Formula	Space group	Theory	Vibrational free energy (1000 K) [meV/atom]
IrPt3In2	P1	ML-r²SCAN	-481
C14H8N6S2	P-1, triclinic	ML-r²SCAN	8
GaInBaB4O10	P-31m, trigonal	ML-r²SCAN	-133
SrCdMg2Te4	I-42m, tetragonal	ML-r2SCAN+rVV10	-500